Properties predicted by machine learning for real and hypothetical materials:

| crystal | space group | case | method | energy cost of swapping two nearby atoms [eV] |
|---|---|---|---|---|
| CoCuS<sub>4</sub>Ti | Imma | Ti–Cu antisite pair, charge: 0 | ML-r²SCAN | 1.07 |
| ordered SrGe<sub>0.25</sub>Si<sub>0.75</sub>O<sub>4</sub>H<sub>2</sub> | P2 | Sr–H antisite pair, charge: 0 | ML-r²SCAN | 2.54 |
| MnPd<sub>3</sub> | Pm-3m | Mn–Pd antisite pair, charge: 0 | ML-r²SCAN | 0.54 |
| Ru<sub>2</sub>Sc | Fmm2 | Ru–Sc antisite pair, charge: 0 | ML-r²SCAN | 1.74 |
| Pt2PdGa | Fm-3m | Ga and Pd on each other's sites, charge: 0 | ML-r²SCAN | 0.67 |
| Sr5Nb5O17 | Pnnm | Nb and Sr on each other's sites, charge: 0 | ML-r²SCAN | 3.70 |
| ordered ScNb<sub>3</sub>VTe<sub>6.5</sub>S<sub>0.5</sub> | Pmmn | Nb–V antisite pair, charge: 0 | ML-r²SCAN | 1.06 |
| GePt | Pnma | Ge–Pt antisite pair, charge: 0 | ML-r²SCAN | 2.38 |
| O<sub>4</sub>SnTi | I4<sub>1</sub>/a | Sn–Ti antisite pair, charge: 0 | ML-r²SCAN | 0.41 |
| BBiO<sub>4</sub>Ra | Pnma | Ra–Bi antisite pair, charge: 0 | ML-r²SCAN | 1.12 |
| Co<sub>3</sub>P<sub>2</sub>Sm | Pmmn | P–Sm antisite pair, charge: 0 | ML-r²SCAN | 5.01 |
| CaGe<sub>2</sub>MgO<sub>6</sub> | C2/c | Ca–Mg antisite pair, charge: 0 | ML-r²SCAN | 1.28 |
| Cr<sub>2</sub>HfO<sub>8</sub> | P-31c | Hf–Cr antisite pair, charge: 0 | ML-r²SCAN+rVV10 | 3.06 |
| Ba5Al5Ga | P-6m2 | Al and Ga on each other's sites, charge: 0 | ML-r²SCAN | 0.39 |
| O<sub>8</sub>SrTi<sub>4</sub> | P-1 | Sr–Ti antisite pair, charge: 0 | ML-r²SCAN+U | 2.88 |
| ordered HfGe<sub>0.75</sub>Si<sub>0.25</sub> | R-3 | Ge–Si antisite pair, charge: 0 | ML-r²SCAN | 0.06 |
| K3YCd2O6 | C2/m | K and Cd on each other's sites, charge: 0 | ML-r²SCAN | 0.96 |
| BMg | Pnma | B–Mg antisite pair, charge: 0 | ML-r²SCAN | 4.25 |
| ordered TiSe<sub>0.5</sub>S<sub>1.5</sub> | P4/mbm | S–Se antisite pair, charge: 0 | ML-r²SCAN+rVV10 | 0.01 |
| O<sub>6</sub>RuSr | C2/c | O–Sr antisite pair, charge: 0 | ML-r²SCAN | 4.46 |
| CaCuO<sub>3</sub>Y | Pbcm | Y–Cu antisite pair, charge: 0 | ML-r²SCAN | 3.29 |
| DyO<sub>4</sub>Rb<sub>5</sub> | Pbca | Rb–Dy antisite pair, charge: 0 | ML-r²SCAN | 1.79 |
| Ba2Zn4InSi3 | P321 | Si and Zn on each other's sites, charge: 0 | ML-r²SCAN | -0.01 |
| MgPd5 | R32 | Pd and Mg on each other's sites, charge: 0 | ML-r²SCAN | 0.53 |
| Al<sub>2</sub>HfRhSc | I-4m2 | Hf–Rh antisite pair, charge: 0 | ML-r²SCAN | 1.15 |
| CrNb<sub>2</sub>Ru | P4/mmm | Ru–Cr antisite pair, charge: 0 | ML-r²SCAN | 0.02 |
| Ag<sub>4</sub>AlSi<sub>3</sub> | Pm-3m | Ag–Al antisite pair, charge: 0 | ML-r²SCAN | -0.13 |
| GeIn3 | Pm-3m | In and Ge on each other's sites, charge: 0 | ML-r²SCAN | 0.06 |
| NiO<sub>3</sub>Te | P-1 | Te–Ni antisite pair, charge: 0 | ML-r²SCAN+U | 3.23 |
| LaLu<sub>2</sub>N<sub>3</sub> | P-1 | Lu–La antisite pair, charge: 0 | ML-r²SCAN | 0.16 |
| Mg9Nb4Pt3 | I-43m | Nb and Pt on each other's sites, charge: 0 | ML-r²SCAN | 1.67 |
| MgCu2-type BaPt<sub>2</sub> | - | Pt–Ba antisite pair, charge: 0 | ML-r²SCAN | 4.40 |